Neural-network predictions for materials that may not exist (not first-principles results).

We ran ML-r2SCAN on Ba$_{2}$Ag$_{3}$Al$_{4}$Bi (#44) and found that its plasma frequency is 3.60 eV. We ran ML-r2SCAN on MgRhCuGa (#47) and found that its plasma frequency is 6.30 eV. When HfTi3AlGaCoCu (P-6m2) is calculated with ML-r2SCAN, the plasma frequency is 2.24 eV. We ran ML-r2SCAN on YRhGe$_{2}$ (#11) and found that its plasma frequency is 4.16 eV. We ran ML-r2SCAN on Sc4HfZr3 (C2/m) and found that its plasma frequency is 2.86 eV. When KYMn$_{4}$Ge$_{4}$ (#123) is calculated with ML-r2SCAN, the plasma frequency is 1.52 eV. When MgPd$_{4}$Bi (#12) is calculated with ML-r2SCAN, the plasma frequency is 5.27 eV. We ran ML-r2SCAN on LaGa$_{6}$ (#125) and found that its plasma frequency is 4.18 eV. We ran ML-r2SCAN on Li$_{6}$Fe$_{5}$Co$_{2}$Rh$_{2}$ (#166) and found that its plasma frequency is 4.20 eV. When V$_{5}$SiGeP (#160) is calculated with ML-r2SCAN, the plasma frequency is 2.96 eV. We ran ML-r2SCAN on ZnCuAu$_{4}$ (#123) and found that its plasma frequency is 8.17 eV. We ran ML-r2SCAN on ZrFe4Sr8 (I4/mmm) and found that its plasma frequency is 1.58 eV. We ran ML-r2SCAN on SrCa3La4Zn8 (P21/m) and found that its plasma frequency is 2.56 eV. We ran ML-r2SCAN on W$_{2}$CrIr$_{9}$ (#123) and found that its plasma frequency is 4.95 eV. We ran ML-r2SCAN on Al$_{3}$Ni$_{2}$Pd (#160) and found that its plasma frequency is 6.24 eV. We ran ML-r2SCAN on NbPdGa (#107) and found that its plasma frequency is 4.79 eV. We ran ML-r2SCAN on Cu$_{3}$Ir$_{3}$Te$_{8}$ (#166) and found that its plasma frequency is 2.34 eV. When Co$_{4}$InSe$_{8}$ (#216) is calculated with ML-r2SCAN, the plasma frequency is 1.55 eV. When NiSnBi (R-3m) is calculated with ML-r²SCAN+rVV10, the plasma frequency is 5.42 eV. We ran ML-r2SCAN on Sr$_{2}$Y$_{4}$Zn$_{2}$RuO$_{3}$ (#11) and found that its plasma frequency is 2.23 eV. We ran ML-r2SCAN on Y$_{9}$Ga$_{9}$Sn$_{4}$P$_{2}$ (#35) and found that its plasma frequency is 2.61 eV. We ran ML-r2SCAN on HfTi$_{2}$Al (#63) and found that its plasma frequency is 2.18 eV. We ran ML-r2SCAN on LaPt$_{2}$Al (#194) and found that its plasma frequency is 4.73 eV. When MnGaBTe4 (Cm) is calculated with ML-r2SCAN, the plasma frequency is 0.89 eV.